Estimates, from a fitted model

ML-estimated highest zone-center phonon frequency [cm⁻¹]
Mg3BiPO7 (space group Cm) is 1030
NaO$_4$SrV is 880
AsPSe$_2$Te is 424
Ag$_{10}$F$_{17}$S$_3$ is 703
Ti1.65Fe0.35H1.7 is 1256
I$_6$Na$_2$Pd is 204
P0.6As1.4Se3 is 415
Ca$_3$Cu$_{1.8}$Cd$_{0.2}$Br$_2$O$_4$ is 608
S$_9$Te$_4$ is 384
SnS0.05O1.95 is 783
LaSi2N is 632
B$_{12}$Ti is 1068
AgCeO$_2$ (space group P2$_1$/c) is 538
AsCaRbS$_4$ is 452
Bi$_2$FeO$_4$ is 629
NbO$_4$Tm is 819